These calculated values have been blurred a little, so none is exact.

For the ΔE_seg (bulk Si → interface) for Pb in place of Ge or Si at the interface of Si0.5Ge0.5 on Si(001) (0.84×10¹⁴ per cm²) (remark: the alloy is an ordered stand-in), the approximate DFT-r2SCAN value is -0.08 eV.
This section concerns As in a void of the film (site 3, with 2 Ti and 6 Si as neighbours) at a contact of amorphous Ti0.50Si0.50 on Si, sample 6, whose segregation energy E_seg from the bulk in approximate r2SCAN (VASP, relaxed, k points: 4) is about 0.3 eV.
According to approximate DFT-r2SCAN, the lowest calculated energy vs. the NN pair (charge -1, separation 4.02 Å) for a defect pair of C at the O position and Nb at the Hf position in monoclinic hafnium oxide equals 1.48 eV.
The approximate DFT-r2SCAN data give the upper limit on E_mig for 3D diffusion for interstitial Sn diffusion in ordered zinc blende InGaAs2 (P-4m2, q = +2) (remark: In r2SCAN a form with the displaced host atom further from the guest, or the host further rearranged, lies up to 0.1 eV below the lowest compact form) as 0.66 eV.
Next is a Σ9(114) grain boundary in W with B in hole 1, where approximate HSE06 (Ansatz, on a learned potential's structure, coarse mesh) puts the energy of segregation per defect at about -4.1 eV.
The approximate DFT-HSE06 number for the ΔEm ([0 1 0] direction) of interstitial Ga diffusion in orthorhombic yttrium fluoride (Pnma, q = +3) is about 1.9 eV.
System: Rh on InAlAs2(110) (remark: this method failed a lab check: a barrier's change between two contacts on one III–V crystal; this method failed a lab check: a barrier's change between two nitrides or other such compounds on Si or Ge); functional: approximate r2SCAN with HSE06 band edges; p-type Schottky barrier height: 0.7 eV.
Modelling Sc_Al or Sc_Ga at the AlN/GaN(0001) interface (2.85×10¹⁴/cm²) with approximate DFT-r2SCAN, one finds that the change in the band offsets of AlN relative to GaN is about -0.01 eV.
What does approximate r2SCAN+rVV10 with HSE06 band edges give for the ΔEv (film relative to the substrate) of the trigonal germanium dioxide (10-11)/orthorhombic Si2CN4 (100) heterojunction? -2.17 eV.
With exchange and correlation described by approximate DFT-HSE06, the energy of segregation to the interface from within GaSb for substitutional Se on the Sb site at the InAs/GaSb(001) interface (1.33×10¹⁴/cm²) is about -0.24 eV.
The ΔEc (top layer relative to the bottom layer) obtained with approximate r2SCAN+rVV10 with HSE06 band edges for a hafnium trisulfide/indium monoselenide van der Waals heterostructure is about -0.11 eV.
We report the approximate r2SCAN (Ansatz, on VASP's structure) segregation energy E_seg from the bulk for a-Ti0.50Si0.50/Si (contact sample 14, dopant: As_Si, plane 4, site 4, NN: 4 Si) as about -0.2 eV.
In this work, the energy of segregation to the interface from within Al0.25Ga0.75As for Cu as an interstitial at the interface of Al0.25Ga0.75As on GaAs(001) (1.56×10¹⁴ per cm²) at the approximate DFT-r2SCAN level is -0.03 eV.
